amorphous Si88Ge12 oxide
functional: ML-DFT (r2SCAN)
remark: a learned potential made the glass
static dielectric constant: 3.96

Ta in Ru at 500 K
functional: ML-DFT (r2SCAN)
free energy of segregation to grain boundaries: -0.26 eV

Pb2ThNa2S5 (#9)
functional: ML-hybrid DFT (HSE06)
estimated band gap: 2.69 eV

Hf3Ir (#68)
functional: ML-DFT (r2SCAN)
mean linear thermal expansion at 300 K: 7.7 ppm/K

NaLa2InGeTe2(11-20) surface (#194)
functional: ML-r2SCAN+rVV10
surface energy: 0.75 J/m²

LiGeBr3 (R3c), (11-20) surface
functional: ML-r2SCAN+rVV10
surface energy: 0.20 J/m²

In7Ge3 (#11)
functional: ML-DFT (r2SCAN)
phonon-limited resistivity at 300 K: 50 μΩ cm

CdTe (#186), N on the Te site (N_{Te}), in the growth that favours it most
functional: ML-r2SCAN+rVV10 with HSE06 band edges
remark: further charges may be stable
formation energy with Fermi level in mid gap: 2.80 eV

Ba2GdTaO6 (I4/m)
functional: ML-hybrid DFT (HSE06)
electronic permittivity: 4.09

non-crystalline Hf35Se24Te41
functional: ML-DFT (r2SCAN)
remark: a learned potential made the glass
static dielectric constant: 19.5

Rb2GeSrTe4(110) surface (#121)
functional: ML-r2SCAN+rVV10
surface energy: 0.32 J/m²

Lu14MgW7O36 (#69)
functional: ML-DFT (r2SCAN)
shear modulus: 83 GPa